Properties predicted by machine learning for materials that may not exist:

With ML-r2SCAN+rVV10, we obtain for a (221)-oriented orthorhombic Ba2CdSbP surface (space group Cmc21, No. 36) an ionisation energy of 3.26 eV.
With ML-r2SCAN, we obtain for a (10-11)-oriented trigonal AlSiTe3 surface (space group P-31m, No. 162) an ionisation energy of 5.54 eV.
With ML-r2SCAN, we obtain for a (31-1)-oriented monoclinic Cu2Ti3O8 surface (space group C2/m, No. 12) an ionisation energy of 6.91 eV.
Calculations on a (0001)-oriented trigonal Na3YAs2 surface (space group P-3m1, No. 164) with ML-r2SCAN yield an ionisation energy of 2.23 eV.
Calculations on a (011)-oriented monoclinic Pb2TiO(AsO4)2 surface (space group P21/c, No. 14) with ML-r2SCAN+D4 yield an ionisation energy of 6.54 eV.
Calculations on the (100) surface of Sn3SiS8 (space group C2/m) with ML-r2SCAN+rVV10 yield an ionisation energy of 6.65 eV.
Calculations on a (11-1)-oriented monoclinic Tl2Hg2ZnS4 surface (space group C2/c, No. 15) with ML-r2SCAN+rVV10 yield an ionisation energy of 5.30 eV.
With ML-r2SCAN, we obtain for a (001)-oriented tetragonal BaLaHO2 surface (space group P4/mmm, No. 123) an ionisation energy of 3.89 eV.
Calculations on a (211)-oriented orthorhombic Ca3Th2Si4N10 surface (space group Immm, No. 71) with ML-r2SCAN yield an ionisation energy of 3.89 eV.
Calculations on a (001)-oriented monoclinic Sb4B6O15 surface (space group C2/c, No. 15) with ML-r2SCAN yield an ionisation energy of 6.09 eV.
Calculations on a (010)-oriented monoclinic CaScSiN3 surface (space group Cc, No. 9) with ML-r2SCAN yield an ionisation energy of 3.95 eV.
With ML-r2SCAN, we obtain for the (103) surface of Ca2SnSe4 (space group Pnma) an ionisation energy of 5.46 eV.
Calculations on a (001)-oriented monoclinic CeAsO3 surface (space group P21/m, No. 11) with ML-r2SCAN+rVV10 yield an ionisation energy of 4.32 eV.
Calculations on the (10-2) surface of K6Si2O7 (space group P21/c) with ML-r2SCAN yield an ionisation energy of 3.39 eV.
Calculations on a (100)-oriented tetragonal Rb2HgGeTe4 surface (space group I-42m, No. 121) with ML-r2SCAN+rVV10 yield an ionisation energy of 5.29 eV.
Calculations on a (010)-oriented orthorhombic SrSn2Te3 surface (space group Pmc21, No. 26) with ML-r2SCAN+rVV10 yield an ionisation energy of 4.65 eV.